Compound & Symmetry & Functional & Maximum local spin magnetic moment μ$_{spin}$ within a sphere [Bohr magnetons] \\
\hline
Ca-Yb-Ni-Rh compound CaYbNiRh & Pm$\bar{3}$m, cubic & ML-r2SCAN & 0.5 \\
Rb$_{2}$NaCrH$_{6}$ (rubidium sodium chromium hydride) & P$\bar{3}$m1, trigonal & ML-r2SCAN & 2.1 \\